Formula	Space group	Functional	Modulus of elasticity in shear [GPa]
Hf$_8$Pd$_3$PtO$_{24}$	#63	ML-r²SCAN	103
BiAlAsO6	P-31c	ML-r²SCAN	94
ScRu$_2$Bi	#225	ML-r²SCAN	92
PbCuFeO$_4$(OH)	#62	ML-r²SCAN	53
SrMg$_{24}$Zn$_3$Ni$_4$O$_{32}$	#139	ML-r²SCAN+U	118
LiHfZr12In2Ga2	P3m1	ML-r²SCAN+rVV10	48
HfTa$_2$Bi	#129	ML-DFT-LDA	27
BeAl$_2$Ge$_2$As$_4$	#113	ML-r²SCAN+rVV10	46